an Au(110) contact to ML α-In2Se3 (octahedral In down) was studied in ML-r2SCAN+rVV10 with HSE06 band edges (remark: this method failed a lab check), where its Schottky barrier Φn equals -0.49 eV.